formula  theory  remark  effective work function [eV]
crystalline La3TiC4/amorphous HfO2 interface  ML-r2SCAN  a learned potential made the glass; this method failed a lab check  3.39
crystalline WZrN2/amorphous HfO2 interface, with 4.5 interfacial O atoms per nm²  ML-r2SCAN  a learned potential made the glass; this method failed a lab check  4.38
largely disordered IrPb on amorphous HfSiO4  ML-r2SCAN  a learned potential made the glass; this method failed a lab check  4.32
Tl3Ta/amorphous Al2O3 interface  ML-r2SCAN  a learned potential made the glass; this method failed a lab check  3.87
crystalline Cr3Ir/amorphous ZrO2 interface  ML-r2SCAN  a learned potential made the glass; this method failed a lab check  4.22
largely disordered ZrNi/amorphous HfO2 interface  ML-r2SCAN  a learned potential made the glass; this method failed a lab check  3.61
crystalline Tl3Al/amorphous ZrO2 interface  ML-r2SCAN  a learned potential made the glass; this method failed a lab check  3.75
BaIr on amorphous ZrO2  ML-r2SCAN  a learned potential made the glass; this method failed a lab check  3.56
Lu/amorphous Al2O3 interface  ML-r2SCAN  a learned potential made the glass; this method failed a lab check  3.41
crystalline Sr/amorphous Al2O3 interface, with 2 interfacial O atoms per nm²  ML-r2SCAN  a learned potential made the glass; this method failed a lab check  3.15
Pb3Sr/amorphous ZrO2 interface  ML-r2SCAN  a learned potential made the glass; this method failed a lab check  3.63
Ru3Rh on amorphous Al2O3  ML-r2SCAN  a learned potential made the glass; this method failed a lab check  4.60
crystalline TaNiC2/amorphous Al2O3 interface, with 7 interfacial O atoms per nm²  ML-r2SCAN  a learned potential made the glass; this method failed a lab check  4.70
crystalline NbTc/amorphous Al2O3 interface, with 7 interfacial O atoms per nm²  ML-r2SCAN  a learned potential made the glass; this method failed a lab check  4.65
crystalline Ta3NbC4/amorphous ZrO2 interface  ML-r2SCAN  a learned potential made the glass; this method failed a lab check  3.91
Ta3In/amorphous Al2O3 interface  ML-r2SCAN  a learned potential made the glass; this method failed a lab check  4.02
Mo3Nb/amorphous SiO2 interface  ML-r2SCAN  a learned potential made the glass; this method failed a lab check  3.96
Zn3Mo/amorphous HfSiO4 interface, with 4.5 interfacial O atoms per nm²  ML-r2SCAN  a learned potential made the glass; this method failed a lab check  4.76
crystalline Ti3ZrN4 on amorphous HfO2  ML-r2SCAN  a learned potential made the glass; this method failed a lab check  3.59
largely disordered ZrRu/amorphous HfO2 interface, with 7 interfacial O atoms per nm²  ML-r2SCAN  a learned potential made the glass; this method failed a lab check  3.97
largely disordered CaMo/amorphous ZrO2 interface, with 7 interfacial O atoms per nm²  ML-r2SCAN  a learned potential made the glass; this method failed a lab check  3.49
V3Pt on amorphous Al2O3 with 7 O/nm² between them  ML-r2SCAN  a learned potential made the glass; this method failed a lab check  4.76
crystalline TaAlC2 on amorphous ZrO2  ML-r2SCAN  a learned potential made the glass; this method failed a lab check  4.37
largely disordered Ag3V/amorphous HfSiO4 interface  ML-r2SCAN  a learned potential made the glass; this method failed a lab check  4.22
Ag3Cu/amorphous Al2O3 interface  ML-r2SCAN  a learned potential made the glass; this method failed a lab check  4.10
crystalline Zr3MoC4/amorphous Al2O3 interface  ML-r2SCAN  a learned potential made the glass; this method failed a lab check  3.91
Y3Nb/amorphous Al2O3 interface, with 2 interfacial O atoms per nm²  ML-r2SCAN  a learned potential made the glass; this method failed a lab check  3.34
Mn3Tc/amorphous HfO2 interface  ML-r2SCAN  a learned potential made the glass; this method failed a lab check  4.04
crystalline Ir3Ru/amorphous HfO2 interface  ML-r2SCAN  a learned potential made the glass; this method failed a lab check  4.95
largely disordered Al3W on amorphous ZrO2 with 4.5 O/nm² between them  ML-r2SCAN  a learned potential made the glass; this method failed a lab check  3.66
Ta3Cr/amorphous HfSiO4 interface  ML-r2SCAN  a learned potential made the glass; this method failed a lab check  4.13
crystalline AuTiC2/amorphous Al2O3 interface  ML-r2SCAN  a learned potential made the glass; this method failed a lab check  4.39